Machine-learning estimates (not first-principles results):

* Ca<sub>3</sub>Be<sub>4</sub>AgAs<sub>4</sub>P (space group P3), point defect Ag<sub>Ca</sub>: ML-r2SCAN with HSE06 band edges (remark: further charges may be stable) (0/-) level relative to the valence band maximum 0.00 eV